Estimates for ideal, clean interfaces

Task: estimate the estimated r2SCAN+rVV10 result for CoB(001) (Pnma)/LaSn$_3$(111) (Pm-3m).
Answer: interface separation energy 2.8 J m-2

Q: What does estimated r2SCAN+rVV10 give for ZrSi$_2$(010) (Cmcm)/NaF(100) (Fm-3m) (remark: this method failed a lab check: work of separation)?
A: The interface separation energy is 0.64 J m-2.

Task: estimate the estimated r2SCAN+rVV10 result for HfZrO$_4$(001) (P-1) [baddeleyite (001)]/MgTiO$_3$(01-12) (R-3).
Answer: interface separation energy 2.75 J m-2

Q: What does estimated r2SCAN+rVV10 give for Nb(110)/Ta-terminated TaN(10−11) (tungsten carbide type) (remark: this method has passed no lab check, and failed one on pairs that react)?
A: The work of interfacial separation per unit area is 4.58 J m-2.

Task: estimate the estimated r2SCAN+rVV10 result for Pt$_2$Si(100) (I4/mmm)/TiAl(110) (P4/mmm).
Answer: interface separation energy 3.72 J m-2

Task: estimate the estimated r2SCAN+rVV10 result for NbRu(111) (P4/mmm)/AlN(11-20) (P6$_3$mc) (remark: this method failed a lab check: work of separation).
Answer: interface separation energy 3.21 J m-2

Task: estimate the estimated r2SCAN+rVV10 result for SrTl(111) (Pm-3m)/TiN(100) (Fm-3m).
Answer: interface separation energy 1.01 J m-2

Q: What does estimated r2SCAN+rVV10 give for NbB$_2$(10-11) (P6/mmm)/Re(0001) (P6$_3$/mmc)?
A: The interface separation energy is 4.11 J m-2.

Task: estimate the estimated r2SCAN+rVV10 result for Se(10-10) (P3$_1$21)/OsP$_2$(010) (Pnnm).
Answer: interface separation energy 1.21 J m-2

Task: estimate the estimated r2SCAN+rVV10 result for P63/mmc Mg(0001) on Fd-3m PrPt2(110).
Answer: interface separation energy 2.52 J m-2

Q: What does estimated r2SCAN+rVV10 give for NiAl(110)/berlinite-structured GaPO$_4$(01−12) (remark: this method failed a lab check: a work of adhesion's change between two substrates)?
A: The work of interfacial separation per unit area is 0.97 J m-2.

Q: What does estimated r2SCAN+rVV10 give for TbMg(100) (Pm-3m)/Zn(10-10) (P6$_3$/mmc)?
A: The interface separation energy is 2.31 J m-2.